Learned estimates of DFT results (not simulated directly)

When a CuAu (110) (P4/mmm) contact on Ge (100) (Fd-3m) is calculated with ML-r2SCAN+rVV10 with HSE06 band edges (remark: this method failed a lab check), the n-SBH is 0.65 eV.

When a TaB2 (10-11) (P6/mmm) contact on Bi2S3 (100) (Pnma) is calculated with ML-r2SCAN+rVV10 with HSE06 band edges (remark: this method failed a lab check), the n-SBH is -0.17 eV.

When a V3Ge (100) (Pm-3n) contact on KErS2 (10-14) (R-3m) is calculated with ML-r2SCAN+rVV10 with HSE06 band edges (remark: this method failed a lab check; 4f levels left out), the n-SBH is 0.65 eV.

When P213 PtAl(111) on P4bm Ba2TiSi2O8(100) is calculated with ML-r2SCAN+rVV10 with HSE06 band edges (remark: this method failed a lab check), the n-SBH is 1.26 eV.

When Pm-3m NiAl(110) on R-3c Al2O3(01-12) is calculated with ML-r2SCAN+rVV10 with HSE06 band edges (remark: this method failed a lab check), the n-SBH is 3.71 eV.

We ran ML-r2SCAN+rVV10 with HSE06 band edges on a TaSi2 (10-10) (P6422) contact on MgAs4 (101) (P41212) (remark: this method failed a lab check) and found that its n-SBH is 0.71 eV.

We ran ML-r2SCAN+rVV10 with HSE06 band edges on a TiSi2 (010) (Cmcm) contact on Si3N4 (10-10) (P31c) (remark: this method failed a lab check) and found that its n-SBH is 3.73 eV.

We ran ML-r2SCAN+rVV10 with HSE06 band edges on a Ru (10-10) (P63/mmc) contact on AgBr (111) (Fm-3m) (remark: this method failed a lab check) and found that its n-SBH is 0.68 eV.

When a Ta (110) (Im-3m) contact on LaTaO4 (100) (P21/c) is calculated with ML-r2SCAN+rVV10 with HSE06 band edges (remark: this method failed a lab check), the n-SBH is 0.30 eV.

When Pm-3m ErMg(110) on P63/mmc MoSe2(0001) is calculated with ML-r2SCAN+rVV10 with HSE06 band edges (remark: this method failed a lab check; 4f levels left out), the n-SBH is 0.52 eV.

We ran ML-r2SCAN+rVV10 with HSE06 band edges on a Hf (10-11) (P63/mmc) contact on MgAs4 (100) (P41212), lattice match 2 (remark: this method failed a lab check) and found that its n-SBH is 0.79 eV.

We ran ML-r2SCAN+rVV10 with HSE06 band edges on P4/mmm NbIr(100) on F-43m GaAs(110) (remark: this method failed a lab check) and found that its n-SBH is 0.72 eV.

When I4/mmm In(001) on I-42m Cu2HgSiTe4(001) is calculated with ML-r2SCAN+rVV10 with HSE06 band edges (remark: this method failed a lab check), the n-SBH is 0.09 eV.

We ran ML-r2SCAN+rVV10 with HSE06 band edges on Pm-3m ScPt3(110) on Fd-3m CoCr2O4(100) (remark: this method failed a lab check) and found that its n-SBH is 2.07 eV.

We ran ML-r2SCAN+rVV10 with HSE06 band edges on Fm-3m TbAs(100) on P63/mmc LaSeF(0001) (remark: this method failed a lab check; 4f levels left out) and found that its n-SBH is 0.48 eV.

We ran ML-r2SCAN+rVV10 with HSE06 band edges on a PrHg (111) (Pm-3m) contact on SrHfO3 (010) (Pnma) (remark: this method failed a lab check; 4f levels left out) and found that its n-SBH is 1.09 eV.

When a V6Si5 (010) (Ibam) contact on GaP (110) (F-43m) is calculated with ML-r2SCAN+rVV10 with HSE06 band edges (remark: this method failed a lab check), the n-SBH is 1.16 eV.

We ran ML-r2SCAN+rVV10 with HSE06 band edges on a TiGa3 (001) (I4/mmm) contact on BaMg2Sb2 (0001) (P-3m1), lattice match 2 (remark: this method failed a lab check) and found that its n-SBH is 0.37 eV.

We ran ML-r2SCAN+rVV10 with HSE06 band edges on an Er (0001) (P63/mmc) contact on GeS (100) (Pnma) (remark: this method failed a lab check; 4f levels left out) and found that its n-SBH is 0.54 eV.

When a Sb (0001) (R-3m) contact on FeSi (110) (P213) is calculated with ML-r2SCAN+rVV10 with HSE06 band edges (remark: this method failed a lab check), the n-SBH is 0.67 eV.

We ran ML-r2SCAN+rVV10 with HSE06 band edges on P-62m Pd2Ge(10-10) on P-3m1 MgO2H2(0001) (remark: this method failed a lab check) and found that its n-SBH is 4.34 eV.

We ran ML-r2SCAN+rVV10 with HSE06 band edges on a Pd (111) (Fm-3m) contact on Te3SeO8 (001) (P-1) (remark: this method failed a lab check) and found that its n-SBH is 1.59 eV.

When R-3m Pt2Te3(0001) on P212121 Ag2GeO3(001) is calculated with ML-r2SCAN+rVV10 with HSE06 band edges (remark: this method failed a lab check), the n-SBH is 0.28 eV.

When a Cr2AlC (0001) (P63/mmc) contact on ZrO2 (110) (Pca21) is calculated with ML-r2SCAN+rVV10 with HSE06 band edges (remark: this method failed a lab check), the n-SBH is 1.39 eV.